Surrogate-model predictions (not first-principles results)

Compound; Theory; Remark; Electron barrier [eV]
Pm-3m MgPd(100) on I4/mmm Cs2HgO2(001); ML-r2SCAN+rVV10 with HSE06 band edges; this method failed a lab check; 2.23